Machine-learning estimates, not calculations

Q: What does estimated r2SCAN+rVV10 give for the hexagonal ScTe (10-10)/hexagonal CdS (10-10) interface (remark: this method failed a lab check: work of separation)?
A: The separation work is 0.62 J/m2.

Task: estimate the estimated r2SCAN+rVV10 result for P6/mmm TiB2(0001) on P63/mmc Ho(0001).
Answer: separation work 4.65 J/m2

Task: estimate the estimated r2SCAN+rVV10 result for the hexagonal Ti3Se4 (10-10)/orthorhombic CoB (110) interface.
Answer: separation work 2.29 J/m2

Q: What does estimated r2SCAN+rVV10 give for the tetragonal Mo2B (001)/hexagonal MnAs (10-10) interface?
A: The separation work is 3.29 J/m2.

Task: estimate the estimated r2SCAN+rVV10 result for the cubic YSe (100)/cubic Si (100) interface (remark: this method failed a lab check: work of separation).
Answer: separation work 1.7 J/m2

Q: What does estimated r2SCAN+rVV10 give for the monoclinic Ni3Sn4 (001)/cubic NbRuSb (100) interface (remark: this method failed a lab check: work of separation)?
A: The separation work is 2.31 J/m2.

Task: estimate the estimated r2SCAN+rVV10 result for Im-3m Li(111) on Fd-3m LaNi2(111).
Answer: separation work 1.66 J/m2

Q: What does estimated r2SCAN+rVV10 give for the tetragonal WB (112)/Mn5Si3-type Y5Si3 (10-10) interface?
A: The separation work is 3.36 J/m2.